Surrogate-model predictions

silicon, V_Si-Cu_i pair by ML-predicted HSE06 -> binding energy, neutral complex from neutral partners 2.01 eV
2H-MoS2 (P63/mmc), Ga at a site normally held by Mo with the H_i defect as its nearest neighbour by estimated HSE06 -> binding energy with the Fermi level at the valence band's top 0.76 eV
wurtzite GaN, nearest-neighbour configuration of one N atom in an interstitial position and Li occupying one Ga site by estimated HSE06 -> binding energy (positive if they attract) (Li_Ga(0) + N_i(+1) → Li_Ga–N_i(+1)) 3.47 eV
α-quartz SiO2 (P3221), Li_Si-Li_i pair by ML-estimated HSE06 -> binding energy (attraction positive) for Li_Si(-3) + Li_i(+1) → Li_Si–Li_i(-2) 3.65 eV